Estimated by a model fitted to DFT

Pm-3m AuZn(111) on Pnma MoO3(100) by ML-predicted r²SCAN+rVV10 (remark: this method failed a lab check: work of separation) → work of interfacial separation 0.99 J/m²
Ce(001) deposited on CaWO4(112) by ML-predicted r²SCAN+rVV10 (remark: this method failed a lab check: a work of adhesion's change between two substrates) → work of separation (WoS) 1.5 J/m²
Pb(110) [Fm-3m]/RbErO2(10-14) [R-3m] junction by ML-predicted r²SCAN+rVV10 (remark: this method failed a lab check: work of separation) → work of interfacial separation 0.58 J/m²
WN(10-10) [P-6m2]/Ba3MgNb2O9(01-11) [P-3m1] junction by ML-predicted r²SCAN+rVV10 (remark: this method failed a lab check: work of separation) → work of interfacial separation 1.64 J/m²
Ta(110) [Im-3m]/Nb2Se3(10-1) [P2_1/m] junction by ML-predicted r²SCAN+rVV10 → work of interfacial separation 2.2 J/m²
In(101) deposited on LaInO3(001) by ML-predicted r²SCAN+rVV10 (remark: this method failed a lab check: a work of adhesion's change between two substrates) → work of separation (WoS) 0.9 J/m²
I4/mmm Y2BiO2(001) on P63/mmc NiSb(10-11) by ML-predicted r²SCAN+rVV10 → work of interfacial separation 2.65 J/m²
Mo3Te4(10-11) [R-3]/Nb5Se4(110) [I4/m] junction by ML-predicted r²SCAN+rVV10 → work of interfacial separation 0.9 J/m²
P-4m2 CdZnTe2(100) [zincblende (110)] on Pa-3 RuTe2(100) by ML-predicted r²SCAN+rVV10 → work of interfacial separation 0.67 J/m²
Pt(001) deposited on TiO2-terminated BaTiO3(001) by ML-predicted r²SCAN+rVV10 (remark: this method failed a lab check: a work of adhesion's change between two substrates) → work of separation (WoS) 1.49 J/m²
Cmcm Zr3AlN(001) on P213 RhSi(111) by ML-predicted r²SCAN+rVV10 → work of interfacial separation 4.19 J/m²
Cr3C2(001) [Pnma]/MnPt(110) [P4/mmm] junction by ML-predicted r²SCAN+rVV10 → work of interfacial separation 4.23 J/m²
LaMg3(110) [Fm-3m]/NbC(100) [Fm-3m] junction by ML-predicted r²SCAN+rVV10 → work of interfacial separation 1.98 J/m²
CuAu(101) on HfC(110) (rock salt structure) by ML-predicted r²SCAN+rVV10 (remark: this method has passed no lab check, and failed one on pairs that react) → work of separation (WoS) 3.64 J/m²
HoS(100) [Fm-3m]/Fe(110) [Im-3m] junction by ML-predicted r²SCAN+rVV10 → work of interfacial separation 2 J/m²
Cmcm Hf3AlN(010) on F-43m ScAuSn(110) by ML-predicted r²SCAN+rVV10 (remark: this method failed a lab check: work of separation) → work of interfacial separation 3.45 J/m²
TiAl(101) deposited on V2O5(001) by ML-predicted r²SCAN+rVV10 (remark: this method failed a lab check: a work of adhesion's change between two substrates) → work of separation (WoS) 3.06 J/m²
ThNi2(10-10) [P6/mmm]/Ag2BaS2(10-11) [P-3m1] junction by ML-predicted r²SCAN+rVV10 (remark: this method failed a lab check: work of separation) → work of interfacial separation 1.64 J/m²
Ag(111) deposited on BeO(11−20) by ML-predicted r²SCAN+rVV10 (remark: this method failed a lab check: a work of adhesion's change between two substrates) → work of separation (WoS) 0.51 J/m²
Sr(111) deposited on Si-terminated W5Si3(110) by ML-predicted r²SCAN+rVV10 (remark: this method has passed no lab check, and failed one on pairs that react) → work of separation (WoS) 1.85 J/m²
PdTe2(0001) [P-3m1]/NbSe3(001) [P2_1/m] junction by ML-predicted r²SCAN+rVV10 → work of interfacial separation 0.39 J/m²
SrAg5(10-10) [P6/mmm]/SrF2(111) [Fm-3m] junction by ML-predicted r²SCAN+rVV10 (remark: this method failed a lab check: work of separation) → work of interfacial separation 0.58 J/m²
HfMo2(110) [Fd-3m]/ErAuSn(110) [F-43m] junction by ML-predicted r²SCAN+rVV10 (remark: this method failed a lab check: work of separation) → work of interfacial separation 3.24 J/m²
TbZn(100) [Pm-3m]/GeS(001) [Pnma] junction by ML-predicted r²SCAN+rVV10 (remark: this method failed a lab check: work of separation) → work of interfacial separation 3.5 J/m²
Imm2 SrSi6N8(100) on P42/mnm MgTa2O6(100) by ML-predicted r²SCAN+rVV10 → work of interfacial separation 2.52 J/m²
MnIr(110) [P4/mmm]/VH2(111) [Fm-3m] junction by ML-predicted r²SCAN+rVV10 → work of interfacial separation 3.57 J/m²
I4/mmm ZrAl3(001) on I4/mcm CuAl2(110) by ML-predicted r²SCAN+rVV10 → work of interfacial separation 2.47 J/m²
Pd2Ge(11-21) [P-62m]/BiNbO4(010) [Pnna] junction by ML-predicted r²SCAN+rVV10 (remark: this method failed a lab check: work of separation) → work of interfacial separation 0.94 J/m²
Ta2C(0001) [P-3m1]/Fe4N(100) [Pm-3m] junction by ML-predicted r²SCAN+rVV10 → work of interfacial separation 5.3 J/m²
ZnSnSb2(100) [I-42d]/AlGaAs2(001) [P-4m2] [zincblende (100)] junction by ML-predicted r²SCAN+rVV10 → work of interfacial separation 0.69 J/m²
InTe(100) [Fm-3m]/SrMg(110) [Pm-3m] junction by ML-predicted r²SCAN+rVV10 → work of interfacial separation 1.43 J/m²
Imm2 Cu2SnTe3(010) on I4/m Hf5Te4(100) by ML-predicted r²SCAN+rVV10 → work of interfacial separation 0.6 J/m²